* Sn₃WO₆ [#15], Clᵢ defect: an ML model of the study of a defect (r²SCAN+rVV10, against HSE06's band edges, with one trapped carrier's self-interaction removed) (remark: further charges may be stable) defect formation energy at mid-gap under the most favorable growth conditions 1.6 eV
* NpAsO₄ [#9], Al(Np) defect: an ML model of the study of a defect (r²SCAN, against HSE06's band edges) (remark: further charges may be stable) defect formation energy at mid-gap under the most favorable growth conditions 1.9 eV